# Machine-learning estimates for possibly hypothetical materials

Ti₅Sr₄MgO₁₅ in P4/mmm, no. 123 by ML-HSE06 → optical dielectric constant 5.08
ScIn7N8 in Cm by ML-r2SCAN → direction-averaged coefficient of linear thermal expansion (CLTE) at room temperature 3.7 ppm/°C
LaYOSe in P2₁, no. 4 by ML-HSE06 → predicted electronic band gap 0.15 eV
HfB₆W in Amm2, no. 38 by ML-r2SCAN → shear elastic modulus 214 GPa
RbBa7Ga4Bi4O24 in P-43m, neutral O vacancy, O-rich by ML-r2SCAN → formation energy 0.10 eV
Ca2Sn in Pnma, Sn vacancy by ML-r2SCAN with HSE06 band edges (remark: further charges may be stable) → (+/0) thermodynamic transition level above the valence band edge 0.32 eV
La2MnCuN in P4/mmm, (110) surface by an ML model of the study of adsorption in HSE06 (starting from r2SCAN+rVV10's structures) → adsorption energy E_ads of S at the HSE06 level -3.14 eV
YCoSi3 in I4mm by ML-PBEsol with spin–orbit coupling → resistivity ρ at 300 K 23.4 μΩ cm
Mn2FeGeO6 in Pna21 by ML-HSE06+D3 → predicted electronic band gap 2.12 eV
P4/mbm Mo₃B₂ (100)/R3m InSe (0001) Schottky contact by ML-r2SCAN+rVV10 with HSE06 band edges (remark: this method failed a lab check) → n-type barrier height 0.62 eV
Zn₃CdSe₄ in P2₁, no. 4, (10-2) face by ML-r2SCAN+rVV10 → γ_surf 0.48 J/m²
ThK₂SeS₂ in C2/m, no. 12, (201) face by ML-r2SCAN+rVV10 → ionization potential 4.65 eV